# ML estimates (not calculations)

## In0.3125Al0.5625Ga0.125P/Al0.9375Ga0.0625As0.75Sb0.25 interface, strained to GaAs (001)
ML-HSE06 with spin–orbit coupling results
remark: this method failed a lab check
hole barrier from the first layer into the second: -0.7 eV

## Al0.4375Ga0.5625N/In0.1875Al0.1875Ga0.625N interface, strained to GaN (10−10)
ML-HSE06 with spin–orbit coupling results
remark: this method failed a lab check
hole barrier from the first layer into the second: -0.3 eV

## InAs0.9375Sb0.0625/In0.3125Al0.6875Sb on InAs0.8125Sb0.1875(001)
ML-HSE06 with spin–orbit coupling results
remark: this method failed a lab check
hole barrier from the first layer into the second: -0.3 eV

## Hg0.5Cd0.5S/Cd0.5Mg0.5S interface, strained to InP (001)
ML-HSE06 with spin–orbit coupling results
remark: this method failed a lab check
hole barrier from the first layer into the second: 0.6 eV

## Ge0.90625Sn0.09375/magnesium selenide interface, strained to GaAs (110)
ML-HSE06 with spin–orbit coupling results
remark: this method failed a lab check
hole barrier from the first layer into the second: 2.3 eV

## Zn0.3125Cd0.6875Te/Cd0.6875Mg0.3125Te interface, strained to GaSb (001)
ML-HSE06 with spin–orbit coupling results
remark: this method failed a lab check
hole barrier from the first layer into the second: 0.2 eV

## Zn0.875Hg0.0625Mg0.0625Se/Al0.6875Ga0.3125As interface, strained to GaAs (001)
ML-HSE06 with spin–orbit coupling results
remark: this method failed a lab check
hole barrier from the first layer into the second: -0.5 eV

## In0.3125Ga0.6875As0.75Sb0.25/CdS0.625Se0.375 interface, strained to GaAs (001)
ML-HSE06 with spin–orbit coupling results
remark: this method failed a lab check
hole barrier from the first layer into the second: 1.5 eV

## GaP0.25Sb0.75/Si0.9375Sn0.0625 interface, strained to Ge (001)
ML-HSE06 with spin–orbit coupling results
remark: this method failed a lab check
hole barrier from the first layer into the second: 0.7 eV

## zinc selenide/Al0.8125Ga0.1875As interface, strained to ZnSe (001)
ML-HSE06 with spin–orbit coupling results
remark: this method failed a lab check
hole barrier from the first layer into the second: -0.5 eV

## In0.5Al0.5As/InAs0.3125P0.6875 on In0.75Al0.25As(110)
ML-HSE06 with spin–orbit coupling results
remark: this method failed a lab check
hole barrier from the first layer into the second: 0.1 eV

## germanium/Si0.59375Ge0.40625 interface, strained to Si0.1875Ge0.8125 (001)
ML-HSE06 with spin–orbit coupling results
remark: this method failed a lab check
hole barrier from the first layer into the second: 0.4 eV